# Properties predicted by machine learning for materials that may not exist (not calculations)

PbHfO3/LaY0.5Al0.5O3 interface on Ba0.5Pb0.5TiO3(001) by an ML model of a dielectric-dependent hybrid + spin-orbit coupling (remark: this method failed a lab check) => VBM of PbHfO3 relative to LaAl0.5Y0.5O3 0.79 eV
TiO2-ZrO2 glass (27 mol% ZrO2, balance TiO2) by ML-r2SCAN+rVV10 (remark: a learned potential made the glass) => Young's modulus 129 GPa
trigonal CaCd2As2(10-11) deposited on PtSe(100) (Fm-3m) by ML-r2SCAN+rVV10 (remark: this method failed a lab check) => work of interfacial separation 0.98 J/m2
monoclinic Cs2 S7 Sb4 (20-1) surface (C2/c) by ML-r2SCAN+rVV10 => specific surface energy 0.25 J/m2
Fm-3m Ca(100) on P213 PtAl(110) by ML-r2SCAN+rVV10 (remark: this method failed a lab check) => work of interfacial separation 2.55 J/m2
triple perovskite Sr3NiTa2O9 by ML-r2SCAN+U => E_f -3.15 eV atom⁻¹
Sr2BaGeTe4 (P2/m), (001) surface, from the bulk band edges by ML-HSE => ionisation energy 4.07 eV
amorphous Al47As45Ta8 oxide by ML-HSE (remark: a learned potential made the glass) => predicted bandgap with tail states 4.87 eV